Approximate values from a learned model for materials that may not exist (not calculations):

When Gd3In5O12 [Ia-3d] is calculated with ML-BEEF-vdW, the estimated Eg^dir is 1.96 eV.
When Li2 N10 Zr7 [P21/m, monoclinic] is calculated with ML-r2SCAN, the estimated Eg^dir is 1.17 eV.
We ran ML-r2SCAN on AgAs3O8 [P-3m1] and found that its estimated Eg^dir is 1.28 eV.
We ran ML-r2SCAN+rVV10 on Li3PSe3 [P21/c] and found that its estimated Eg^dir is 2.43 eV.
When Cd2 Hg1 Se3 [P3m1, trigonal] is calculated with ML-GW (G₀W₀@r2SCAN), the estimated Eg^dir is 0.84 eV.
When Br6 Ca1 Mn1 Tl2 [R-3, rhombohedral] is calculated with ML-HSE06, the estimated Eg^dir is 4.50 eV.
When ordered KIn0.5Ga0.5Sn2 [P42/mnm, tetragonal] is calculated with ML-HSE06, the estimated Eg^dir is 0.78 eV.
When GdSnNbO6 [P21/c] is calculated with ML-r2SCAN, the estimated Eg^dir is 3.71 eV.
We ran ML-r2SCAN+U on Co2 Fe1 O5 Si1 [C2/m, monoclinic] and found that its estimated Eg^dir is 2.06 eV.
When C2HAg2ClN2Te2 [P21/c, monoclinic] is calculated with ML-HSE06, the estimated Eg^dir is 2.25 eV.
When Cr1 O6 Sc3 [Pc, monoclinic] is calculated with ML-r2SCAN+U, the estimated Eg^dir is 3.20 eV.
We ran ML-r2SCAN on ordered Sr0.25Ca0.75HfO3 [Pm, monoclinic] and found that its estimated Eg^dir is 4.98 eV.
We ran ML-r2SCAN+rVV10 on Br1 F1 Hg2 [Cm, monoclinic] and found that its estimated Eg^dir is 2.58 eV.
We ran ML-r2SCAN+U on Mg7 Mn16 O31 [Pnma, orthorhombic] and found that its estimated Eg^dir is 1.02 eV.
When ordered RbSr0.25Ca0.75H6Pt [P1, triclinic] is calculated with ML-HSE06, the estimated Eg^dir is 3.45 eV.
We ran ML-HSE06 on Cl3 H2 In1 Mo1 [P1, triclinic] and found that its estimated Eg^dir is 2.81 eV.
We ran ML-r2SCAN+U on RaMnP2O7 [P-1] and found that its estimated Eg^dir is 4.35 eV.
We ran ML-r2SCAN on Fe3H3Se2O4 [P-1] and found that its estimated Eg^dir is 0.61 eV.
We ran ML-r2SCAN on RbAu3GeS4 [C2/c] and found that its estimated Eg^dir is 1.91 eV.
When LiNpN2 [I41/amd] is calculated with ML-r2SCAN, the estimated Eg^dir is 0.56 eV.
We ran ML-r2SCAN on Li1 O6 Zn3 [C2/m, monoclinic] and found that its estimated Eg^dir is 0.60 eV.
We ran ML-r2SCAN+rVV10 on C14H16N4O3 [P-1, triclinic] and found that its estimated Eg^dir is 2.42 eV.
We ran ML-r2SCAN on Eu2BN2Cl [I4/mmm] and found that its estimated Eg^dir is 0.33 eV.
We ran ML-r2SCAN on Ba3 In1 La1 Sb4 [Pmn21, orthorhombic] and found that its estimated Eg^dir is 0.54 eV.
When Cd1 F2 O2 Te1 [I41md, tetragonal] is calculated with ML-r2SCANh, the estimated Eg^dir is 4.86 eV.
When Be1 Mg1 P4 Pb2 [I-4, tetragonal] is calculated with ML-r2SCAN+rVV10, the estimated Eg^dir is 0.74 eV.
When Ag1 F24 Rb2 Y7 [P-1, triclinic] is calculated with ML-r2SCAN0, the estimated Eg^dir is 7.53 eV.
We ran ML-r2SCAN on Mg2ScAsN4 [P1] and found that its estimated Eg^dir is 2.96 eV.
When Ac2 Ba2 Mn8 O13 [P1, triclinic] is calculated with ML-HSE06, the estimated Eg^dir is 2.43 eV.
We ran ML-r2SCAN+U+rVV10 on Cl6 Ge1 Mn1 Tl2 [R-3, rhombohedral] and found that its estimated Eg^dir is 3.18 eV.
We ran ML-r2SCAN+rVV10 on B3 S27 Sb7 Si3 [P21, monoclinic] and found that its estimated Eg^dir is 1.94 eV.
When Nb2 O7 Sr2 [C2/m, monoclinic] is calculated with ML-HSE06, the estimated Eg^dir is 5.97 eV.